Predictions of a model fitted to DFT for real and hypothetical materials (not calculations).

Calculations on the (101) surface plane of AsHO2 (space group #9) with ML-r2SCAN meta-GGA yield a surface energy of 0.21 J/m². Calculations on amorphous Ge65Al7Se28 with ML-r2SCAN+rVV10 (remark: a learned potential made the glass) yield a density of 4.85 g/cm³. With ML-r2SCAN+rVV10, we obtain for bilayer WSSe (remark: this method failed a lab check) a work of separation of 0.353 J/m². With ML-r2SCAN+rVV10, we obtain for the (10-2) surface of C10H12N6O2 (space group P21/c) a surface energy of 0.18 J/m². With ML-r2SCAN meta-GGA, we obtain for In2CuZn (space group #123) a bulk modulus of 69 GPa. With ML-r2SCAN+rVV10, we obtain for amorphous W72Mg28 oxide (remark: a learned potential made the glass) a density of 5.38 g/cm³. With ML-r2SCAN meta-GGA, we obtain for Zn2Au3Mg3 (space group #71) a shear modulus of 27.8 GPa. With ML-r2SCAN meta-GGA, we obtain for FeF3 (space group R-3c) (temperature: 300) a mean lattice thermal conductivity with one isotope of each element at 300 K by the Boltzmann equation in r2SCAN of 7.4 W/(m K). With ML-HSE06 hybrid DFT, we obtain for NpSrRb2Se4 (space group #123) a predicted band gap of 1.93 eV. Calculations on the (010) surface plane of CrMgSr2O6 (space group #14) with ML-r2SCAN+rVV10 yield an ionization potential of 6.07 eV. Calculations on KNa2YI6 (space group R3) with ML-r2SCAN+rVV10 yield a hole mass of 4.2 m_e. Calculations on ordered Li0.2Na0.8Cl (space group #12) with ML-r2SCAN+rVV10 yield a predicted band gap of 6.15 eV. Calculations on B11Y5O24 (space group #5) with ML-r2SCAN meta-GGA yield a mean electron mass of 3.0 electron masses. With ML-r2SCAN meta-GGA, we obtain for AuPt12Bi2Fe2La2 (space group #123) a plasma frequency of 2.85 eV. Calculations on amorphous Pb30Hf27Ti25Ta18 oxide with ML-r2SCAN with HSE06's shift (remark: a learned potential made the glass; this method failed a lab check) yield a predicted Tauc gap of 3.88 eV. Calculations on Zn4Rb3K11H22 (space group #194) with ML-r2SCAN meta-GGA yield a hole mass of 4.6 m_e. Calculations on Rh3In5PuLa (space group #115) with ML-r2SCAN meta-GGA yield a predicted band gap of 0.00 eV. With ML-r2SCAN meta-GGA, we obtain for TcNa2H9 (space group #82) an energy of formation of -0.20 eV per atom. Calculations on the interface between Fe(110) and wurtzite-structured BeO(11−20) with ML-r2SCAN+rVV10 (remark: this method failed a lab check) yield a work of separation of 1.10 J/m². With ML-r2SCAN with hybrid band edges, we obtain for an a-ZrO2 gate dielectric on single-layer MoS2 (remark: a learned potential made the glass; this method failed a lab check) an electron barrier of 1.84 eV. With ML-r2SCAN meta-GGA, we obtain for a-SiO2/(Sm,Mg)Ox/a-HfO2 (Sm:Mg = 75:25 in the interlayer) (remark: a learned potential made the glass; this method failed a lab check; the HfO2 is largely crystalline) a threshold shift of -0.477 V. With ML-r2SCAN meta-GGA, we obtain for SiTeO5 (space group Pnma) (remark: without LO-TO splitting) a top optical phonon of 1087 cm⁻¹. Calculations on MgPd in contact with GaAs(110) with ML-r2SCAN meta-GGA yield an interface energy of 0.72 J/m². Calculations on BaHfGe6Ir (space group #12) with ML-r2SCAN meta-GGA yield a plasma frequency of 3.15 eV.